ML-DFT-r2SCAN predicts that Mn5Cu (Cmmm) has a formation enthalpy of 0.02 eV atom⁻¹.